Neural-network predictions for possibly hypothetical materials:

ML-DFT-r2SCAN gives the (10-10) surface of Sc2(HAsO3)3 [P63/m] (from the bulk band edges) an electron affinity of 2.21 eV.